Surrogate-model predictions

| Compound | Functional | Remark | Work of separation [J/m²] |
|---|---|---|---|
| SrGd2O4(001)/KTaO3(110) interface | ML-predicted r2SCAN+rVV10 | - | 1.5 |
| YMg(100)/Mg4Ta2O9(0001) interface | ML-predicted r2SCAN+rVV10 | this method failed a lab check: work of separation | 1.2 |
| film of Au(111) on LaPO4(010) | ML-predicted r2SCAN+rVV10 | this method failed a lab check: a work of adhesion's change between two substrates | 0.5 |
| Ta2C(0001)/CoGe(001) interface | ML-predicted r2SCAN+rVV10 | - | 4.6 |